Estimates from a network trained on simulations for materials that may not exist:

Sr<sub>2</sub>MgTi (No. 225) | ML-r2SCAN meta-GGA | volume-normalized absorption cross section of a small nanosphere in water (400–700 nm) 30.8 μm²/μm³
Mg<sub>2</sub>Cr<sub>2</sub>CoPtPb (No. 157) | ML-r2SCAN meta-GGA | volume-normalized absorption cross section of a small nanosphere in water (400–700 nm) 13.8 μm²/μm³
Zr<sub>4</sub>InN<sub>2</sub>S (No. 187) | ML-r2SCAN meta-GGA | volume-normalized absorption cross section of a small nanosphere in water (400–700 nm) 16.2 μm²/μm³
Ag<sub>4</sub>Al (No. 71) | ML-r2SCAN meta-GGA | volume-normalized absorption cross section of a small nanosphere in water (400–700 nm) 23.4 μm²/μm³
Ba2Ta4Ti3Cu5 (Pmm2) | ML-r2SCAN meta-GGA | volume-normalized absorption cross section of a small nanosphere in water (400–700 nm) 16.1 μm²/μm³
Y2NiSnC (P4/mmm) | ML-r2SCAN meta-GGA | volume-normalized absorption cross section of a small nanosphere in water (400–700 nm) 18.1 μm²/μm³
La<sub>4</sub>VGaNi<sub>3</sub>Sb<sub>8</sub>Ir<sub>3</sub> (No. 119) | ML-r2SCAN meta-GGA | volume-normalized absorption cross section of a small nanosphere in water (400–700 nm) 14.7 μm²/μm³
Y<sub>8</sub>CrGa<sub>2</sub>Sb<sub>2</sub>Se<sub>6</sub> (No. 4) | ML-r2SCAN+rVV10 | volume-normalized absorption cross section of a small nanosphere in water (400–700 nm) 14.2 μm²/μm³